ML estimates for known or invented materials (not calculations)

YPd in Pm-3m, (110) surface
functional: ML-DFT-r2SCAN
work function: 3.21 eV

RuLu₂O₂ (100) in I4/mmm, no. 139
functional: ML-r2SCAN+rVV10
work function: 3.02 eV

PaZnSi (100) in F4̄3m, no. 216
functional: ML-DFT-r2SCAN
work function: 3.90 eV

Mn2V2C3 in C2/m, (201) surface
functional: ML-DFT-r2SCAN
work function: 4.10 eV

Sc₆Au₂Ag (125) in Immm, no. 71
functional: ML-DFT-r2SCAN
work function: 3.48 eV

V₅Co₄Ge (010) in C2/m, no. 12
functional: ML-DFT-r2SCAN
work function: 4.52 eV

Ti₂FeRh (111) in Fm3̄m, no. 225
functional: ML-DFT-r2SCAN
work function: 3.64 eV

Zn3PdY4 in Pmm2, (010) surface
functional: ML-DFT-r2SCAN
work function: 3.31 eV

Li₄RhH₄ (101) in I4/m, no. 87
functional: ML-DFT-PBEsol
work function: 2.51 eV

Hf2Zn in I4/mmm, (107) surface
functional: ML-DFT-r2SCAN
work function: 3.95 eV

Sc₃Zr₈WN₁₂ (101̄) in C2/m, no. 12
functional: ML-DFT-r2SCAN
work function: 2.16 eV

Zr4GeAs4P3Au8 in P21/m, (001) surface
functional: ML-r2SCAN+rVV10
work function: 4.92 eV

MgCuGe (001) in P4/nmm, no. 129
functional: ML-DFT-r2SCAN
work function: 3.70 eV

ScMoGaPm in Cmcm, (101) surface
functional: ML-DFT-PBEsol
work function: 3.41 eV

GaCrSnO₆ (100) in P4₂nm, no. 102
functional: ML-DFT-r2SCAN
work function: 6.90 eV

YRuSi (001) in P4/nmm, no. 129
functional: ML-DFT-r2SCAN
work function: 2.65 eV

TaRu3H in Pm-3m, (110) surface
functional: ML-DFT-r2SCAN
work function: 4.38 eV

Zr2MoZn in Fm-3m, (111) surface
functional: ML-DFT-r2SCAN
work function: 3.67 eV

Ru5Ge4 in Pnma, (102) surface
functional: ML-DFT-r2SCAN
work function: 4.74 eV

Sc4ZrN5 in I4/m, (321) surface
functional: ML-DFT-r2SCAN
work function: 2.26 eV

TaSn₇Pt₂O₁₉ (100) in P2₁/m, no. 11
functional: ML-DFT-r2SCAN
work function: 5.60 eV

Zr₃Pt₄ (0001) in R3̄, no. 148
functional: ML-DFT-r2SCAN
work function: 4.04 eV

Sc5MgP6 in C2/m, (111) surface
functional: ML-DFT-PBEsol
work function: 4.67 eV

CsNi₅Ge₃ (102) in P4/mmm, no. 123
functional: ML-r2SCAN+rVV10
work function: 3.59 eV

NaBaCa (100) in F4̄3m, no. 216
functional: ML-DFT-r2SCAN
work function: 2.46 eV

CaHf₃C₂N₂ (0001) in P6₃/mmc, no. 194
functional: ML-DFT-r2SCAN
work function: 2.60 eV

Hf₂BiAs (101̄0) in P6₃/mmc, no. 194
functional: ML-DFT-r2SCAN
work function: 4.12 eV

LaCe₃N₄ (201) in Cmmm, no. 65
functional: ML-r2SCAN+rVV10
work function: 1.93 eV

Cu2Bi3 in R-3, (0001) surface
functional: ML-DFT-r2SCAN
work function: 4.04 eV

Hf₂NiGe (101̄) in P2₁/m, no. 11
functional: ML-DFT-r2SCAN
work function: 3.68 eV

Ba₁₀YIn₄Fe₃Ir₂ (112̄0) in P6/mmm, no. 191
functional: ML-DFT-PBEsol
work function: 2.28 eV

manganese diselenide (610) in Pnma, no. 62
functional: ML-r2SCAN+U+rVV10
work function: 5.62 eV